Properties predicted by machine learning for possibly hypothetical materials:

Crystal; Space group; Theory; Shear modulus [GPa]
PdTiO4; Cmmm; ML-r2SCAN; 95